Predictions of a model fitted to DFT for possibly hypothetical materials (not calculations).

- KGaO2 (potassium metagallate) (No. 61): ML-r²SCAN shifted to the HSE06 gap birefringence at 589 nm 0.0086